Formula & Theory & ρ [g/cm3] \\
\hline
melt-quenched amorphous Al$_{0.82}$Ti$_{0.18}$O$_{1.385}$N$_{0.137}$ & an ML model of a learned potential & 3.22 \\
melt-quenched amorphous Si$_{17}$Ga$_{15}$Sb$_{12}$Se$_{56}$ & an ML model of a learned potential & 4.19 \\
melt-quenched amorphous Ge$_{36}$Si$_{20}$Te$_{36}$Se$_8$ & an ML model of a learned potential & 4.63 \\
melt-quenched amorphous As$_{34}$Si$_{29}$Te$_{37}$ & an ML model of a learned potential & 4.39 \\
melt-quenched amorphous 57.5Al$_2$O$_3$–11.5Y$_2$O$_3$–23SiO$_2$–8Ta$_2$O$_5$ (mol%) & an ML model of a learned potential & 3.78 \\
melt-quenched amorphous As$_{46}$Ga$_9$S$_{37}$Te$_8$ & an ML model of a learned potential & 3.88 \\
melt-quenched amorphous Ge$_{20}$Se$_{57}$Te$_{23}$ & an ML model of a learned potential & 4.42 \\
melt-quenched amorphous La$_{0.77}$Ge$_{0.23}$O$_{1.001}$N$_{0.409}$ & an ML model of a learned potential & 5.70 \\
amorphous Sb21Ge10As6Se63 & an ML model of a learned potential & 4.65 \\
amorphous Si57Sr43 oxide & an ML model of a learned potential & 3.36 \\
melt-quenched amorphous 29.5Al$_2$O$_3$–25.6Y$_2$O$_3$–45SiO$_2$ (mol%) & an ML model of a learned potential & 3.56 \\
melt-quenched amorphous Ge$_{10}$Si$_{16}$Ga$_8$Se$_{66}$ & an ML model of a learned potential & 3.65 \\
amorphous Si27Ga17S56 & an ML model of a learned potential & 2.36 \\
melt-quenched amorphous Si$_{25}$Ga$_5$As$_{49}$Se$_{21}$ & an ML model of a learned potential & 3.95 \\
melt-quenched amorphous 63.9SiO$_2$–18.4Y$_2$O$_3$–17.7Sc$_2$O$_3$ (mol%) & an ML model of a learned potential & 3.51 \\
melt-quenched amorphous 54SiO$_2$–31TiO$_2$–9.2La$_2$O$_3$–5.7Al$_2$O$_3$ (mol%) & an ML model of a learned potential & 3.44 \\
amorphous Si53Sc27La20 oxynitride with 37% N & an ML model of a learned potential & 3.94 \\
melt-quenched amorphous As$_{41}$Ge$_7$S$_{52}$ & an ML model of a learned potential & 3.10 \\
melt-quenched amorphous Sb$_{34}$Ge$_9$Se$_{38}$Te$_{19}$ & an ML model of a learned potential & 5.28 \\
melt-quenched amorphous Sb$_{19}$As$_{14}$Se$_{67}$ & an ML model of a learned potential & 4.78 \\
amorphous Al55Mg40Ti5 oxide & an ML model of a learned potential & 2.92 \\
amorphous As40Ge9Ga9Se42 & an ML model of a learned potential & 4.48 \\
melt-quenched amorphous Sb$_{19}$Ga$_{13}$S$_{68}$ & an ML model of a learned potential & 3.51 \\
melt-quenched amorphous Te$_{45}$S$_{55}$ & an ML model of a learned potential & 4.11 \\
melt-quenched amorphous As$_{33}$Y$_{37}$Te$_{30}$ & an ML model of a learned potential & 5.04 \\
melt-quenched amorphous Ga$_{0.89}$Ti$_{0.11}$O$_{0.827}$N$_{0.486}$ & an ML model of a learned potential & 4.47 \\
amorphous As41Pt15Se44 & an ML model of a learned potential & 4.59 \\
melt-quenched amorphous Si$_{0.45}$Ta$_{0.41}$La$_{0.14}$O$_{1.633}$N$_{0.335}$ & an ML model of a learned potential & 5.27 \\
melt-quenched amorphous Te$_{0.52}$La$_{0.48}$O$_{1.215}$N$_{0.363}$ & an ML model of a learned potential & 5.37 \\
amorphous As16Ge13Sb4Se67 & an ML model of a learned potential & 4.18 \\
amorphous La47Si39Ti14 oxide & an ML model of a learned potential & 4.64 \\